# Predictions of a model fitted to DFT for possibly hypothetical materials (not first-principles results)

| crystal | symmetry | case | method | remark | result |
|---|---|---|---|---|---|
| amorphous Dy0.8Si0.2O1.6 on monolayer WS2 | - | - | ML-r²SCAN with hybrid band edges | a learned potential made the glass; this method failed a lab check; 4f levels left out | electron barrier 3.02 eV |
| Li2Ca9GeNi4Zr8O32 | P1, triclinic | - | ML-HSE06 | - | predicted band gap 4.90 eV |
| Ca2Ni3Mo5O20 | C2, monoclinic | - | ML-r²SCAN+U and HSE06 | - | static permittivity 10.0 |
| Lu3ScO6 | R-3, rhombohedral | - | ML-r²SCAN | - | electronic permittivity by r2SCAN 3.90 |
| Ti5Mg2N3 | R-3m | (10-11) surface | ML-r²SCAN | - | adsorption energy of F by r2SCAN -3.09 eV |
| silver antimony sulfide (AgSbS2) | C2/c, monoclinic | substitutional Y impurity at the Ag site (Y_Ag) | ML-r²SCAN with HSE06 band edges | further charges may be stable | transition level above valence band (+1/0) 1.47 eV |
| Hf-terminated hafnium diboride (0001)–cadmium (0001) interface | - | - | ML-r²SCAN+rVV10 | this method failed a lab check | work of separation 2.83 J/m² |
| TiCu2Al on CdZnTe2(001) | - | - | ML-r²SCAN | - | interface energy 0.87 J/m² |
| Ba3BiAs4 | Immm | (101) surface | ML-RPBE | - | adsorption energy of Cl by RPBE -1.58 eV |
| Tl3AtS4(SH)2·2H2O | P2_1/c, monoclinic | - | ML-r²SCAN | - | static permittivity 18.4 |
| Ag3(BF4)Te(100) | P2_13, cubic | from the bulk band edges | ML-HSE06 | - | ionization energy 6.51 eV |
| amorphous Hf0.9Mg0.1O1.38N0.35 on Si | - | - | ML-r²SCAN with hybrid band edges | a learned potential made the glass; this method failed a lab check | electron barrier 1.22 eV |
| Mg3Te2S | Cmc2_1, orthorhombic | temperature: 300 | ML-r²SCAN+rVV10 | - | mean lattice thermal conductivity with one isotope of each element at 300 K by the Boltzmann equation in r2SCAN 7.0 W/(m K) |
| a-Ge20As10Se48S22 (at.%) | - | - | ML-r²SCAN+rVV10 | a learned potential made the glass | Young's modulus 14.2 GPa |
| Er5Nb3N8 | R-3m | - | ML-r²SCAN | - | bulk modulus 233 GPa |
| LaBi4In5O15 | P1 | - | ML-r²SCAN+U | without LO-TO splitting | top optical phonon 642 cm-1 |
| MgTiPdAu | F-43m, cubic | - | ML-r²SCAN | - | shear modulus 35.2 GPa |
| antifluorite beryllium carbide | - | interstitial Ga atom (Ga_i), at the chemical potential limit most favorable to the defect | ML-r²SCAN with HSE06 band edges | further charges may be stable | formation energy with Fermi level in mid gap 7.78 eV |
| AcTh3C6 | P-6m2, hexagonal | - | ML-PBEsol | - | phonon-limited resistivity at 300 K 55 μΩ cm |
| MoSi-terminated pentamolybdenum trisilicide (110)–cobalt (0001) interface | - | - | ML-r²SCAN+rVV10 | this method failed a lab check | work of separation 4.37 J/m² |
| amorphous TiHfO4 on monolayer WS2 | - | - | ML-r²SCAN with hybrid band edges | a learned potential made the glass; this method failed a lab check | electron barrier 0.69 eV |
| a-Si0.51Al0.39Zr0.1O1.22N0.39 | - | - | ML-r²SCAN | a learned potential made the glass | static dielectric constant 8.1 |
| BaErInCu3Rh3 | P-62m | - | ML-r²SCAN | - | energy of formation -0.35 eV/atom |
| cesium pentafluoroaluminate (Cs2AlF5) | Pmn2_1, orthorhombic | - | ML-r²SCAN and HSE06 | - | electronic permittivity 2.05 |